Estimates for ideal, clean interfaces

surrogate r2SCAN+rVV10 gives YSi (001) with a TiAlN2 (110) [rock salt (100)] overlayer an ideal work of separation (W_sep) of 1.2 J/m2.

surrogate r2SCAN+rVV10 predicts that Ca2AsI (10-14) with a rhombohedral GeTe (11-20) overlayer has an ideal work of separation (W_sep) of 0.6 J/m2.

surrogate r2SCAN+rVV10 gives P41212 Ti5Si4(001) on F-43m Li2AgSb(110) (remark: this method failed a lab check: work of separation) an ideal work of separation (W_sep) of 1.8 J/m2.

surrogate r2SCAN+rVV10 predicts that Fm-3m Co2MnSi(211) on Pm-3m YZn(100) has an ideal work of separation (W_sep) of 3.3 J/m2.